# ML estimates for materials that may not exist (not simulated directly)

With ML-r2SCAN, we obtain for Ac5AsS4 (Immm) an intrinsic resistivity at 300 K of 20 micro-ohm cm.

With ML-r2SCAN, we obtain for CuAu8Al2 (P-1, triclinic) a ħω_p of 6.2 eV.

With ML-r2SCAN+rVV10 with HSE06 band edges, we obtain for the graphite/ML MoSSe (S side down) junction (remark: this method failed a lab check) a Schottky barrier to the conduction band of 0.2 eV.

With ML-r2SCAN, we obtain for Ga/V site exchange in V6Cr2Ga (C2/m, monoclinic) (charge: 0) a total energy change on exchanging the positions of two nearby atoms of 0.1 eV.